Surrogate-model predictions

Task: estimate the ML-estimated DFT-HSE06 result for B on Hf's site next to interstitial F in monoclinic HfO2 [P21/c].
Answer: association energy for (B(Hf)–F(i))′′′ formed from B(Hf)′′ + F(i)′ (> 0 is attractive) 0.15 eV

Task: estimate the ML-DFT-HSE06 result for the (S(O) + Be(i)) complex in corundum (Al2O3).
Answer: association energy for (S(O)–Be(i))^× formed from S(O)^× + Be(i)^× (> 0 is attractive) 0.3 eV